Estimated by a model fitted to DFT

{"compound": "h-BN", "system": "F-on-N substitution as a nearest neighbour of one Mg atom in place of a host B atom", "method": "ML-HSE06", "remark": "shallow levels aren't counted", "+1/0 level, VBM-referenced [eV]": 3.79}
{"compound": "monoclinic HfO2", "space_group": "P21/c", "system": "complex of N replacing an O atom and Sn at a Hf site", "method": "ML-predicted HSE06", "remark": "shallow levels aren't counted", "+5/+4 level, VBM-referenced [eV]": 0.57}
{"compound": "In0.5Ga0.5As, with In and Ga in alternate (001) planes (the real alloy is mostly random)", "system": "C at a Ga site paired with Nb at an In site", "method": "estimated HSE06", "binding energy (positive if they attract) (C_Ga(+1) + Nb_In(0) → C_Ga–Nb_In(+1)) [eV]": 0.14}
{"compound": "α-quartz SiO2", "system": "nearest-neighbor pair of a vacant Si site and substitutional Sr on the Si sublattice", "method": "surrogate HSE06", "remark": "shallow levels aren't counted", "location of ε(+2/+1) above the valence band edge [eV]": 0.61}
{"compound": "zircon-type HfSiO4", "system": "Ag-on-Si substitution as a nearest neighbour of a single Si vacancy", "method": "surrogate HSE06", "remark": "shallow levels aren't counted", "E(-1/-2) − E_VBM [eV]": 2.53}
{"compound": "Au", "space_group": "Fm-3m", "system": "Ga(Au) diffusing via V(Au), fcc", "method": "ML-r2SCAN", "activation energy for migration [eV]": 0.47}
{"compound": "cubic CaF2", "system": "N interstitial directly beside one Se atom in place of a host F atom", "method": "surrogate HSE06", "remark": "shallow levels aren't counted", "transition level above valence band (+1/0) [eV]": 3.84}
{"compound": "4H-SiC", "space_group": "P63mc", "system": "Al on Si's site next to interstitial N", "method": "estimated HSE06", "remark": "shallow levels aren't counted", "transition level above valence band (+1/0) [eV]": 0.53}